These calculated values have been blurred a little, so none is exact

Crystal  System  Functional  Result
SiC  +1 state of mobile interstitial Co, 4H, unpaired electrons: 2  approximate HSE06  long-range migration barrier (within the (0 0 1) plane) 2.76 eV
m-HfO2  Si_Hf-Cu_i complex  approximate HSE06  binding energy associated with Si_Hf(0) + Cu_i(+2) → Si_Hf–Cu_i(+2) 1.31 eV